# Learned estimates of DFT results for possibly hypothetical materials (not first-principles results)

Calculations on the MoNi4/ZnO(000-1) contact with ML-DFT (r2SCAN) yield an interfacial energy γ of 2.04 J/m². Calculations on a (311)-oriented KPrTe2 surface (Fd-3m) with ML-r2SCAN+rVV10 yield a surface energy per unit area of 0.55 J/m². With ML-DFT (r2SCAN), we obtain for Zn2HfGeO6 (R-3) a conduction-band effective mass of 0.35 m_e. Calculations on Cs2SiTe4 (Pnma) with ML-HSE06+D3 yield an estimated Eg of 1.52 eV. Calculations on the junction between AlAs0.8125Sb0.1875 and In0.625Al0.375As (substrate: InP(001)) with ML-HSE06+SOC (remark: this method failed a lab check) yield a conduction band offset (second layer relative to the first layer) of -0.32 eV. With ML-r2SCAN with HSE06 band edges, we obtain for sulfur on the nitrogen site in pyrite-type SiN2 (remark: further charges may be stable) a charge-state transition level (+1/0) referenced to the VBM of 4.43 eV. With ML-DFT (r2SCAN), we obtain for largely disordered Hf3Ag on Al2O3, with 2 interfacial O atoms per nm² (remark: a learned potential made the glass; this method failed a lab check) an effective metal work function of 3.66 eV. With ML-DFT (PBEsol), we obtain for BrCu4Al (I41/acd) an estimated Eg of 0.00 eV. With ML-r2SCAN+rVV10 with HSE06 band edges, we obtain for Fm-3m Ag(100) on P213 ZrOS(100) (remark: this method failed a lab check) a Schottky barrier to the conduction band of 1.16 eV. Calculations on Zr3InC4 (Pm-3m) with ML-DFT (r2SCAN) yield a bulk modulus K of 209 GPa. With ML-DFT (r2SCAN), we obtain for HfNi7Mn2 (I4/mmm) a formation energy of -0.23 eV/atom. With ML-r2SCAN+rVV10, we obtain for PdBi2/single-layer MoSe2 an ideal work of separation (unrelaxed) of 0.36 J/m². Calculations on Al5Si (I-42m) with ML-DFT (r2SCAN) yield a formation energy of 0.15 eV/atom. Calculations on Pt5B2P (I4/mcm) with ML-DFT (r2SCAN) yield a Drude plasma energy ħΩ_p of 4.13 eV. With ML-DFT (r2SCAN), we obtain for Al3RuBr4 (Pnma) a formation energy of -0.84 eV/atom. With ML-r2SCAN+rVV10, we obtain for glassy Se0.59S0.25Zr0.16 (remark: a learned potential made the glass) a material density of 4.04 g cm⁻³. Calculations on the junction between In0.6875Ga0.3125P and Al0.25Ga0.75As0.5625Sb0.4375 (substrate: Ge(110)) with ML-HSE06+SOC (remark: this method failed a lab check) yield a conduction band offset (second layer relative to the first layer) of 0.13 eV. With ML-r2SCAN+rVV10, we obtain for W(110) on MoB2(01−12) (rhombohedral MoB2 structure) (remark: this method failed a lab check) a W_sep of 4.64 J/m². Calculations on Ti3Sb4O12 (I-43d) with ML-DFT (r2SCAN) yield a high-frequency relative permittivity of 4.12. With ML-hybrid DFT (HSE06), we obtain for a (01-12)-oriented LuFeO3 surface (R-3c) (from the bulk band edges) an ionization potential of 6.13 eV. Calculations on CaLa2As3 (P-3m1) with ML-r2SCAN+rVV10 yield a formation energy of -1.52 eV/atom. With ML-r2SCAN+rVV10 with HSE06 band edges, we obtain for Al3Sc(111) on MgWO4(−111) (wolframite structure) a Schottky barrier to the conduction band of 0.54 eV. Calculations on Cs6K4CdBr12 (C2/c) with ML-hybrid DFT (HSE06) yield an estimated Eg of 4.73 eV. Calculations on a (01-12)-oriented PtCr2O8 surface (P-3) with ML-r2SCAN+rVV10 yield a surface energy per unit area of 0.47 J/m². With ML-DFT (r2SCAN), we obtain for crystalline Nb3YN4 on ZrO2, with 2 interfacial O atoms per nm² (remark: a learned potential made the glass) a work of separation W_sep without relaxation of 3.91 J/m². Calculations on As and Ge on each other's sites in ZrAsGe (P4/nmm) (charge: 0) with ML-DFT (r2SCAN) yield an antisite pair formation energy (nearby sites) of 0.71 eV. Calculations on glassy Sr0.53Y0.26La0.16Si0.05O1.26 with ML-DFT (r2SCAN) (remark: a learned potential made the glass) yield a formation energy of -3.13 eV/atom. Calculations on Ba4YSbO8 (Cmmm) with ML-DFT (r2SCAN) yield a r2SCAN electronic dielectric constant of 3.90. With ML-DFT (r2SCAN), we obtain for LaRuSb3 (I4mm) a ρ(300 K) of 44.3 μΩ cm. Calculations on amorphous Si43N27C21H9 at 2.233 g/cm³ with ML-DFT (r2SCAN) (remark: a learned potential made the glass) yield an ε(0) of 8.0. Calculations on tungsten on the tantalum site in Sr2GaTaO6 (I4/m) with ML-r2SCAN with HSE06 band edges (remark: further charges may be stable) yield a charge-state transition level (+1/0) referenced to the VBM of 3.92 eV. Calculations on Cs9Zn2SiB3O13 (P-3m1) with ML-DD-r2SCANH with spin-orbit coupling yield an estimated Eg of 6.12 eV.